Note: every value here is a machine-learned estimate of the named method's result; none was calculated or measured. Some random noise has been added.

For the pair binding energy (neutral defects, isolated defects minus complex) for a complex of a substitutional La impurity at the Ge site and a substitutional N impurity at the Ge site in zinc-blende Si₀.₅Ge₀.₅ (ordered alloy structure), the ML-HSE value is 3.0 eV.
For a system consisting of Ge containing the oxygen interstitial attached to a single Zn4V defect, the ML-HSE sequential binding energy (energy with which the preformed neutral cluster holds one further neutral interstitial) is 3.13 eV.
If ML-HSE is used for a Zn–Zn defect pair (Zn_Si–Zn_Si) in Si-I, the resulting pair binding energy for neutral defects (> 0 is attractive) is about 1.3 eV.
The ML-HSE value of the total cluster binding energy for a vacancy with one Bi and three C on neighbouring lattice sites in diamond cubic Si (remark: all defects neutral) is 3.74 eV.
Note that the ML-HSE interstitial trapping energy for the dopant-decorated vacancy Si4V in diamond-cubic Ge (Fd-3m) with the F_i defect attached (remark: all defects neutral) is 2.12 eV.
Evaluating the total vacancy-dopant binding energy for a vacancy decorated with one In and three S on adjacent substitutional sites in diamond cubic Si (Fd-3m) (remark: all defects neutral) with ML-HSE gives about 8.99 eV.
With exchange and correlation described by ML-HSE, the full dissociation energy (cost of separating the cluster into a vacancy and individual dopants, all neutral) for the vacancy-centred Ga3NV cluster in diamond cubic Si is 6.10 eV.
When the defect in silicon made by adding the palladium interstitial to a dopant-vacancy complex of composition Mg3V is treated with ML-HSE, the interstitial trapping energy (energy before capture minus energy after, neutral charge states throughout) is about 2.4 eV.
ML-HSE | the Y_Ge–Ru_i center in Ge | binding energy of the complex for neutral pair from neutral constituents (positive if bound) | about 2.5 eV
If ML-HSE is used for the Sr(Ge)–Al(Ge) pair in Ge, the resulting Eb for neutral defects (> 0 is attractive) is 0.9 eV.
For the binding energy (positive if they attract) (between neutral defects) of a pair made of W on a lattice site and interstitial Co in Ge, ML-HSE yields 1.6 eV.
Using ML-HSE, we find that the pairing energy for neutral defects (positive if bound) for an indium–zirconium defect pair (In_Si–Zr_i) in zinc-blende Si0.5Ge0.5 (modeled as an ordered alloy) is 1.7 eV.
Within the ML-HSE approximation, the E_b (neutral defects, > 0 is attractive) for a pair made of Br on the Ge site and Ca on the Si site in zinc-blende SiGe (modeled as an ordered alloy) takes the value 3.55 eV.
The entry for the Clᵢ-Pd_Si complex in Si records the ML-HSE E_bind for neutral pair from neutral constituents (positive means attraction) as 1.54 eV.
